1. AlAs0.75Sb0.25/Hg0.4375Cd0.125Mg0.4375Se interface, coherently strained to (001)-oriented ZnTe: ML-HSE06+SOC (remark: this method failed a lab check) CBO (Hg0.4375Cd0.125Mg0.4375Se relative to AlAs0.75Sb0.25) -0.81 eV
2. SrYAgTe3 in Cmcm, (010) surface, from the bulk band edges: ML-r2SCAN+rVV10 E_vac − E_VBM 3.37 eV
3. SnGaAg2Sr in Imm2: ML-DFT (r2SCAN) shear modulus 20.6 GPa
4. Nb2Ra4O9 in P6_3/m, Nb antisite on the Ra site (NbRa): ML-hybrid DFT (HSE06) (remark: further charges may be stable) (+/0) CTL above the VBM 3.85 eV